Estimated by a model fitted to DFT

{"compound": "silicon (Si)", "system": "Ni_i-Li_i associate", "method": "ML-HSE06", "binding energy Eb for Li_i (q = +1) + Ni_i (q = 0) → (Li_i-Ni_i) (q = +1) (positive = bound) [eV]": 0.08}
{"compound": "magnesium oxide (MgO)", "system": "N_i-Li_Mg associate", "method": "surrogate HSE06", "binding energy Eb for neutral defects (positive = bound) [eV]": 3.02}
{"compound": "4H-silicon carbide", "space_group": "P63mc", "system": "F_i-Sn_C associate", "method": "ML-HSE06", "binding energy Eb for Sn_C (q = 0) + F_i (q = +1) → (Sn_C-F_i) (q = +1) (positive = bound) [eV]": 1.16}
{"compound": "zinc-blende Si0.5Ge0.5", "space_group": "F-43m", "system": "Ta_Si-Ag_Ge associate, an ordered alloy", "method": "ML-HSE06", "binding energy Eb for Ag_Ge (q = -1) + Ta_Si (q = +1) → (Ag_Ge-Ta_Si) (q = 0) (positive = bound) [eV]": 1.03}
{"compound": "diamond (carbon)", "system": "Mn_i-B_C associate", "method": "ML-estimated HSE06", "binding energy Eb for B_C (q = -1) + Mn_i (q = 0) → (B_C-Mn_i) (q = -1) (positive = bound) [eV]": 0.52}
{"compound": "hafnium oxide (HfO2)", "space_group": "Pca21", "system": "Sn_Hf-F_O associate", "method": "ML-HSE06", "binding energy Eb for neutral defects (positive = bound) [eV]": 1.17}
{"compound": "theta-alumina", "system": "Te_O-F_O associate", "method": "ML-predicted HSE06", "binding energy Eb for neutral defects (positive = bound) [eV]": 0.8}
{"compound": "indium phosphide (InP)", "system": "O_P-Be_In associate", "method": "surrogate HSE06", "binding energy Eb for neutral defects (positive = bound) [eV]": 1.85}
{"compound": "alpha-quartz SiO2", "space_group": "P3221", "system": "Cd on Si's site next to a vacancy of O", "method": "ML-estimated HSE06", "binding energy Eb for neutral defects (positive = bound) [eV]": 5.87}
{"compound": "baddeleyite (zirconia)", "system": "In_Zr-Al_Zr associate", "method": "ML-HSE06", "binding energy Eb for Al_Zr (q = 0) + In_Zr (q = 0) → (Al_Zr-In_Zr) (q = 0) (positive = bound) [eV]": 1.53}
{"compound": "gallium nitride (GaN)", "system": "complex formed by vanadium in an interstitial position and substitutional Zr on the Ga site", "method": "ML-predicted HSE06", "binding energy Eb for Zr_Ga (q = +1) + vanadium_i (q = +3) → (Zr_Ga-vanadium_i) (q = +4) (positive = bound) [eV]": -1.25}
{"compound": "monoclinic gallium oxide", "system": "Sc_Ga-Mg_Ga associate", "method": "ML-predicted HSE06", "binding energy Eb for Fermi energy at the conduction band edge (positive = bound) [eV]": 0.04}
{"compound": "zinc selenide (ZnSe)", "system": "Zr_Zn-Li_Zn associate", "method": "ML-predicted HSE06", "binding energy Eb for Li_Zn (q = -1) + Zr_Zn (q = 0) → (Li_Zn-Zr_Zn) (q = -1) (positive = bound) [eV]": 0.1}
{"compound": "2H-molybdenum disulfide", "space_group": "P63/mmc", "system": "Mn_i-As_Mo associate", "method": "ML-HSE06", "binding energy Eb for neutral defects (positive = bound) [eV]": 1.89}
{"compound": "wurtzite ZnO", "space_group": "P63mc", "system": "Ag on Zn's site next to a vacancy of O", "method": "ML-predicted HSE06", "binding energy Eb for Fermi energy at mid-gap (positive = bound) [eV]": 1.71}
{"compound": "zinc-blende GaAs", "space_group": "F-43m", "system": "O on As's site next to interstitial N", "method": "ML-predicted HSE06", "binding energy Eb for O_As (q = +1) + N_i (q = -1) → (O_As-N_i) (q = 0) (positive = bound) [eV]": 1.74}
{"compound": "aluminum nitride (AlN)", "system": "O_i-Li_Al associate", "method": "surrogate HSE06", "binding energy Eb for neutral defects (positive = bound) [eV]": 1.67}
{"compound": "hafnium silicate (HfSiO4)", "space_group": "I41/amd", "system": "Zn_Si-Fe_Si associate", "method": "ML-predicted HSE06", "binding energy Eb for Fe_Si (q = +2) + Zn_Si (q = 0) → (Fe_Si-Zn_Si) (q = +2) (positive = bound) [eV]": 0.44}
{"compound": "rutile germanium dioxide", "system": "Ni_i-As_Ge associate", "method": "surrogate HSE06", "binding energy Eb for As_Ge (q = +1) + Ni_i (q = 0) → (As_Ge-Ni_i) (q = +1) (positive = bound) [eV]": 0.31}
{"compound": "ordered Hf0.5Zr0.5O2", "space_group": "Pc", "system": "Fe_i-Al_Zr associate, an ordered alloy", "method": "ML-predicted HSE06", "binding energy Eb for Al_Zr (q = -1) + Fe_i (q = 0) → (Al_Zr-Fe_i) (q = -1) (positive = bound) [eV]": 0.46}
{"compound": "α-tin monoxide", "system": "Vac_O-Ba_Sn associate", "method": "surrogate HSE06", "binding energy Eb for Fermi energy at the conduction band edge (positive = bound) [eV]": 0.06}
{"compound": "cubic yttrium oxide", "system": "Ti_Y-Ti_Y associate", "method": "ML-predicted HSE06", "binding energy Eb for Fermi energy at the conduction band edge (positive = bound) [eV]": 0.12}
{"compound": "InGaZnO4", "space_group": "P2/m", "system": "In on O's site next to Zr on Ga's site, an ordered alloy", "method": "ML-HSE06", "binding energy Eb for In_O (q = +1) + Zr_Ga (q = +1) → (In_O-Zr_Ga) (q = +2) (positive = bound) [eV]": 0.01}
{"compound": "boron nitride (BN)", "space_group": "F-43m", "system": "Ta_B-I_N associate", "method": "ML-predicted HSE06", "binding energy Eb for I_N (q = 0) + Ta_B (q = 0) → (I_N-Ta_B) (q = 0) (positive = bound) [eV]": 2.55}
{"compound": "anatase titanium dioxide", "system": "Zn_Ti-F_O associate", "method": "ML-predicted HSE06", "binding energy Eb for neutral defects (positive = bound) [eV]": 2.84}
{"compound": "rutile tin dioxide", "space_group": "P42/mnm", "system": "Zr_Sn-C_O associate", "method": "surrogate HSE06", "binding energy Eb for neutral defects (positive = bound) [eV]": 0.04}
{"compound": "hexagonal lanthanum oxide", "system": "Y_La-Cl_O associate", "method": "ML-HSE06", "binding energy Eb for Cl_O (q = +3) + Y_La (q = 0) → (Cl_O-Y_La) (q = +3) (positive = bound) [eV]": 0.42}
{"compound": "cubic scandium oxide", "space_group": "Ia-3", "system": "P_Sc-Mg_Sc associate", "method": "estimated HSE06", "binding energy Eb for Mg_Sc (q = -1) + P_Sc (q = +2) → (Mg_Sc-P_Sc) (q = +1) (positive = bound) [eV]": 0.77}
{"compound": "tetragonal strontium titanate", "space_group": "I4/mcm", "system": "Na_i-Mo_Ti associate", "method": "surrogate HSE06", "binding energy Eb for Fermi energy at the conduction band edge (positive = bound) [eV]": -0.03}
{"compound": "rhombohedral LaAlO3", "space_group": "R-3c", "system": "Y on Al's site next to a vacancy of La", "method": "ML-HSE06", "binding energy Eb for Y_Al (q = 0) + Vac_La (q = -3) → (Y_Al-Vac_La) (q = -3) (positive = bound) [eV]": 0.35}
{"compound": "2H-WSe2", "space_group": "P63/mmc", "system": "B on W's site next to Si on W's site", "method": "estimated HSE06", "binding energy Eb for B_W (q = 0) + Si_W (q = 0) → (B_W-Si_W) (q = 0) (positive = bound) [eV]": 0.41}
{"compound": "β-silicon nitride", "space_group": "P63/m", "system": "Vac_Si-Li_Si associate", "method": "estimated HSE06", "binding energy Eb for Li_Si (q = -3) + Vac_Si (q = -4) → (Li_Si-Vac_Si) (q = -7) (positive = bound) [eV]": -3.28}